Provenance: each value below was estimated by a machine-learned model emulating the named method, and none was calculated or measured. Some random noise has been added.

[ML-DFT-HSE06] The complex binding energy (> 0 is attractive) for neutral pair from neutral constituents for Fe at the Si position neighboring vanadium at the Si position in alpha-quartz SiO2 (No. 154) is 5.9 eV.
Here the E_bind (positive means attraction) for neutral pair from neutral constituents for a complex of Cu at an interstitial site and As on the N site (Cu_i–As_N) in wurtzite GaN is given by ML-DFT-HSE06 as about 0.65 eV.
Within ML-DFT-HSE06, the binding energy (positive if they attract) (between neutral defects) for Be on Al's site next to interstitial Fe in theta-Al2O3 (C2/m) comes to 6.4 eV.
We report the ML-DFT-HSE06 binding energy for neutral pair from neutral constituents (positive = bound) for interstitial Cl neighboring interstitial Cu in CuAu-type In0.5Ga0.5As (atomically ordered alloy) as 0.56 eV.
For substitutional Pt on the Ce site complexed with substitutional Ge on the Ce site in fluorite CeO2, the binding energy of the complex (positive if bound) for neutral pair from neutral constituents at the ML-DFT-HSE06 level of theory is 0.2 eV.
Based on ML-DFT-HSE06, the binding energy (positive if they attract) (between neutral defects) for La on Al's site next to interstitial Li in theta-Al2O3 (C2/m) is estimated at 0.53 eV.
At the ML-DFT-HSE06 level, the pairing energy (isolated neutral defects minus neutral pair, positive if bound) for As occupying one S site with N substituting for S as its nearest neighbour in monolayer WS$_2$ is 1.29 eV.
Estimated defect-pair binding energy for an adsorbed Ag atom and one Co atom adsorbed on the sheet in adjacent positions in the monolayer WSe$_2$ lattice (remark: all defects neutral) (ML-DFT-HSE06): about 1.5 eV.
Result for a nearest-neighbor Zn<sub>i</sub>–O<sub>As</sub> pair in gallium arsenide, ML-DFT-HSE06 level, E<sub>bind</sub> (positive if bound) for neutral defects: about 1.7 eV.
For the F adatom directly beside the Mo monovacancy in monolayer MoTe$_2$, the ML-DFT-HSE06 binding energy (energy released when two neutral defects form a neutral pair) is 1.6 eV.
According to ML-DFT-HSE06, the binding energy (positive if they attract) (between neutral defects) for a complex of a tin-site vacancy and a substitutional vanadium impurity at the tin site in cassiterite (tin dioxide) equals 3.2 eV.
